Estimated by a model fitted to DFT

ML-predicted HSE06 predicts that the S_O substitutional defect immediately neighbouring the Be_Hf substitutional defect in monoclinic HfO2 has a binding energy in the neutral charge state of 4.46 eV.

estimated HSE06 predicts that Ti on the Hf sublattice and one C atom in an interstitial position side by side in HfSiO4 [I41/amd] has a binding energy, neutral complex from neutral partners of 1.39 eV.

surrogate HSE06 predicts that the Ti_W-H_i complex in bulk 2H-WSe2 has a binding energy of the neutral pair of 1.65 eV.

surrogate HSE06 gives a nearest-neighbor pair of Y replacing a Zr atom and a B_Zr substitution in monoclinic ZrO2 a defect-pair binding energy for B_Zr(-1) + Y_Zr(-1) → B_Zr–Y_Zr(-2) of 0.26 eV.

ML-estimated HSE06 predicts that a La atom occupying an Al site paired with a Sn atom occupying an Al site in α-Al2O3 [R-3c] has a binding energy in the neutral charge state of 0.18 eV.

ML-HSE06 gives the C_As-N_i pair in zinc-blende GaAs a fixed-charge binding energy (q = -2) of 0.17 eV.

ML-HSE06 gives H on the Ge sublattice directly beside substitutional Be on the Ge site in germanium a complex binding energy, Be_Ge(-2) + H_Ge(-3) + 2 h⁺ → Be_Ge–H_Ge(-3) of -0.93 eV.

ML-HSE06 predicts that the P-on-In substitution adjacent to Mo on the In sublattice in bixbyite In2O3 has a binding energy for Mo_In(+1) + P_In(+2) → Mo_In–P_In(+3) of -0.02 eV.

estimated HSE06 predicts that C on the O sublattice and interstitial Li on neighbouring sites in anatase TiO2 has a binding energy (positive if they attract) (between neutral defects) of 0.69 eV.

ML-estimated HSE06 predicts that a single Cl interstitial as a nearest neighbour of an extra N atom between lattice sites in beta-Ga2O3 [C2/m] has a binding energy (attraction positive) for Cl_i(+1) + N_i(0) → Cl_i–N_i(+1) of 0.59 eV.

ML-estimated HSE06 gives interstitial Mn next to interstitial Mn in silicon a binding energy for all-neutral constituents of 1.13 eV.

ML-HSE06 predicts that Ba at a Ga site paired with the In vacancy in In0.5Ga0.5As, with In and Ga in alternate (001) planes (the real alloy is mostly random) has a binding energy (positive if they attract) (Ba_Ga(0) + v_In(-1) → Ba_Ga–v_In(-1)) of 1.29 eV.

surrogate HSE06 gives the Sc_B substitutional defect and P at a site normally held by B side by side in BN [F-43m] a binding energy for all-neutral constituents of 0.61 eV.

ML-estimated HSE06 predicts that the Ti_Ga-H_i complex in hexagonal GaN has a binding energy for Ti_Ga(+1) + H_i(+1) → Ti_Ga–H_i(+2) of -0.26 eV.

surrogate HSE06 gives Ni occupying one Zn site immediately neighbouring Ag on the Zn sublattice in wurtzite ZnO a stabilization energy of the pair in Ag_Zn(0) + Ni_Zn(0) → Ag_Zn–Ni_Zn(0) of 0.22 eV.

estimated HSE06 predicts that Pt on C's site next to a vacancy of C in 4H-SiC has a binding energy (positive if they attract) (Pt_C(-1) + v_C(0) → Pt_C–v_C(-1)) of 2.92 eV.

surrogate HSE06 predicts that one Se atom in place of a host N atom as a nearest neighbour of the Sc-on-Si substitution in β-Si3N4 has a Fermi-level-dependent binding energy at mid-gap of 0.77 eV.

ML-HSE06 predicts that a nearest-neighbor pair of a W_Hf substitution and Sc on the Zr site in HfZrO4 [Pc] (an ordered alloy) has a binding energy of the pair in charge state 0 of 0.3 eV.

surrogate HSE06 gives interstitial Cu next to interstitial Cu in bulk 2H-MoS2 a complex binding energy with E_F at the valence band's top of -0.2 eV.

estimated HSE06 gives the nearest-neighbour pair of a single F atom replacing O and substitutional Nb on the Ge site in quartz-type GeO2 a binding energy (positive if they attract) (F_O(-1) + Nb_Ge(+1) → F_O–Nb_Ge(0)) of 1.66 eV.

surrogate HSE06 gives a nearest-neighbor pair of an extra, interstitial N atom and a La_Sr substitution in tetragonal SrTiO3 [I4/mcm] a binding energy in the neutral charge state of 1.25 eV.

ML-estimated HSE06 gives As on F's site next to P on Ca's site in fluorite CaF2 a reaction energy gain for As_F(-2) + P_Ca(+1) → As_F–P_Ca(-1) of 4.1 eV.

ML-HSE06 predicts that Al replacing a Si atom paired with interstitial Cu in zinc-blende SiGe (an ordered alloy) has an energy released by the reaction Al_Si(-1) + Cu_i(+1) → Al_Si–Cu_i(0) of 0.51 eV.

ML-predicted HSE06 gives one Mg atom in place of a host In atom immediately neighbouring the Cl_i defect in zinc-blende InP a binding energy when E_F lies at mid-gap of 0.83 eV.